Rough figures, taken from calculations and perturbed at random

Calculations on Al on Zr's site next to Si on Hf's site in HfZrO4 (space group Pc) (an ordered alloy) with approximate HSE yield a complex binding energy (energy released on pairing) for Al$_{Zr}^{-}$ + Si$_{Hf}^{+}$ → (Al$_{Zr}$-Si$_{Hf}$)$^{0}$ of 0.64 eV. Calculations on migration of the Sn$_{Ni}$–v$_{Ni}$ pair in fcc Ni with approximate r²SCAN yield a 3D migration energy barrier E$_{m}$ of 1.37 eV. With approximate r²SCAN, we obtain for As migration by the interstitial mechanism in HfSiO4 (space group I41/amd) (zircon-type, charge -1) a migration barrier along [0 0 1] of 0.29 eV. Calculations on Mg$_{Ti}$–H$_{i}$ in rutile TiO$_{2}$ with approximate HSE (remark: sensitive to the host's soft mode; the host may rearrange around Mg_Ti–H_i(+1)) yield a (-/+) charge transition level above the VBM of 0.52 eV. Calculations on C$_{Si}$–Sb$_{Si}$ in diamond cubic Si with approximate HSE yield a complex binding energy (energy released on pairing) for neutral defects of -0.02 eV. With approximate HSE, we obtain for P on Si's site next to a vacancy of Si in zinc-blende SiGe (space group F-43m) (an ordered alloy) (remark: P_Si–v_Si(-2) can rearrange into a lower defect; P_Si–v_Si(-3) can rearrange into a lower defect; P_Si–v_Si can rearrange into a lower defect) a (3-/2-) charge transition level above the VBM of 0.85 eV. Calculations on As migration by the interstitial mechanism in SnO (space group P4/nmm) (tetragonal, charge -1) with approximate r²SCAN yield a migration barrier in the (0 0 1) plane of 0.98 eV. With approximate HSE, we obtain for O$_{i}$–O$_{i}$ in monoclinic HfO$_{2}$ (remark: O_i–O_i(-4) may not be converged) a complex binding energy (energy released on pairing) for O$_{i}^{2-}$ + O$_{i}^{2-}$ → (O$_{i}$-O$_{i}$)$^{4-}$ of -0.57 eV. Calculations on P$_{N}$–v$_{N}$ in wurtzite GaN (space group P6$_{3}$mc) with approximate HSE yield a complex binding energy (energy released on pairing) for neutral defects of 0.47 eV. With approximate HSE, we obtain for C$_{O}$–W$_{In}$ in cubic In$_{2}$O$_{3}$ (remark: the host may rearrange around C_O–W_In(+8); C_O–W_In(+8) may not be converged; C_O(+5) may not be converged; a level of C_O–W_In may be missing) a complex binding energy (energy released on pairing) for C$_{O}^{5+}$ + W$_{In}^{3+}$ → (C$_{O}$-W$_{In}$)$^{8+}$ of -4.98 eV. Calculations on Al on Zn's site next to Cl on S's site in zinc-blende ZnS (space group F-43m) with approximate HSE (remark: Al_Zn–Cl_S(+2) is lower with its parts further apart; the host may rearrange around Al_Zn–Cl_S(0)) yield a (0/2+) charge transition level above the VBM of 3.11 eV. With approximate HSE, we obtain for La$_{Zr}$ in monoclinic ZrO$_{2}$ a (-/0) charge transition level below the CBM of 4.99 eV. With approximate HSE, we obtain for Hf$_{Al}$–Mg$_{Al}$ in corundum (Al$_{2}$O$_{3}$) a complex binding energy (energy released on pairing) for Fermi energy at the valence band edge of -0.38 eV. Calculations on C$_{O}$–Li$_{i}$ in α-quartz SiO$_{2}$ (space group P3$_{2}$21) with approximate HSE (remark: the host may rearrange around Li_i(-1)) yield a complex binding energy (energy released on pairing) for Fermi energy at the conduction band edge of 0.93 eV. Calculations on Sb$_{Ge}$–v$_{Ge}$ in alpha-Ge with approximate HSE yield a complex binding energy (energy released on pairing) for Fermi energy at mid-gap of 1.11 eV. Calculations on migration of the Ni$_{Be}$–v$_{Be}$ pair in wurtzite BeO (q = -2, unpaired electrons: 2) with approximate HSE yield a migration barrier in the (0 0 1) plane of 1.53 eV.